These calculated values have been blurred a little, so none is exact

approximate HSE run on monoclinic HfO₂, magnesium–tin complex (MgHf–SnHf) finished: (2−/4−) transition level above the valence band = 4.77 eV
approximate HSE run on monoclinic HfZrO₄ (space group Pc), gallium–hydrogen complex (Ga_{Hf}–Hᵢ), an ordered alloy finished: (+/0) donor level above the valence band = 0.86 eV
approximate HSE run on orthorhombic Si₂N₂O (space group Cmc2₁), nitrogen–nitrogen complex (NO–NO) finished: (2+/+) double donor level above the valence band = 0.48 eV
approximate HSE run on alpha-Al2O3 (space group R-3c), Hf on Al's site next to interstitial O (remark: the host may rearrange around Hf_Al–O_i(-2); the host may rearrange around Hf_Al–O_i(-3); at or just beyond a band edge in HSE06) finished: (2−/3−) triple acceptor level above the valence band = 8.28 eV